Rough figures, taken from calculations and perturbed at random

Within approximate DFT-HSE06, a complex of a nitrogen interstitial and titanium on the hafnium site in baddeleyite-type hafnium dioxide (remark: Ti_Hf–N_i(+5) may not be converged; Ti_Hf–N_i can rearrange into a lower defect; N_i can rearrange into a lower defect) is found to have a pair binding energy (Ti_Hf^{•} + N_i^{•••} + h⁺ -> (Ti_Hf–N_i)^{•••••}, > 0 is attractive) of 1.03 eV.